Crystal & Symmetry & System & Method & Remark & Result \\
\hline
Zr7Ti2Si3O24 & Pc & - & ML-DFT (r2SCAN) & - & mean κ_lat at 300 K with no phonon–isotope scattering (r2SCAN phonon BTE) 2.45 W/mK \\
amorphous Si0.67La0.33O0.516N0.879 & - & - & ML-r²SCAN+rVV10 & a learned potential made the glass & formation energy per atom -2.04 eV/atom \\
Ba2Bi2Cu2Zr2O11 & P4/mmm & - & ML-DFT (r2SCAN) & without LO-TO splitting & highest Γ-point phonon frequency 716 1/cm \\
amorphous As17Sb75Ge8 & - & - & an ML model of a learned potential & - & dens. 5.67 g/cc \\
Ba3In3N5 & C2/c & (001) surface & ML-DFT (r2SCAN) & - & IP 2.48 eV \\
Y2GeO4F2 & Pnma & F on O's site & ML-hybrid DFT (HSE06) & further charges may be stable & transition level ε(+1/0) measured from the VBM 4.56 eV \\
Lu2Mg3ZrTe4S4 & Fd-3m & - & ML-r²SCAN0 & without LO-TO splitting & highest Γ-point phonon frequency 354 1/cm \\
film of LiPd(0001) on GaP(110) & - & - & ML-r²SCAN+rVV10 with HSE06 band edges & this method failed a lab check & n-type barrier height 1.24 eV \\
amorphous 56.1HfO2–26.6Al2O3–17.3Ta2O5 (mol%) & - & - & ML-r²SCAN with HSE06's shift & a learned potential made the glass; this method failed a lab check & predicted optical gap E_opt from Tauc extrapolation 5.01 eV \\
amorphous Mg0.7Si0.3O0.945N0.236 & - & - & ML-hybrid DFT (HSE06) & a learned potential made the glass & predicted bandgap energy with band tails included 3.93 eV \\
Cs3Se7Zr3S15 & P6_3mc & - & ML-DFT (r2SCAN) & - & formation enthalpy -0.94 eV/atom \\
Ti35N36 & P-31m & (2-1-12) surface & an ML model of the study of adsorption in HSE06+D4 (starting from r²SCAN's structures) & - & H adsorption energy (HSE06+D4) -0.36 eV \\
SiO2/HfO2 (amorphous, oxide dipole layer with Nd/Na = 50/50) & - & - & ML-DFT (r2SCAN) & a learned potential made the glass; this method failed a lab check; the HfO2 is largely crystalline & ΔVt -1.155 V \\
amorphous Sn59Al26Zr10Zn5 oxide & - & - & ML-r²SCAN+rVV10 & a learned potential made the glass & dens. 5.77 g/cc \\
β-Ga2O3/β-AlGaO3 interface, coherently strained to (010)-oriented β-Al1.5Ga0.5O3 & - & - & an ML model of a dielectric-dependent hybrid+SOC & this method failed a lab check & valence-band edge of β-Ga2O3 above that of β-AlGaO3 0.03 eV \\
EuGeSbO6 & P1 & T = 300 K & ML-DFT (r2SCAN) & - & lattice thermal conductivity without isotope scattering 7.1 W/mK \\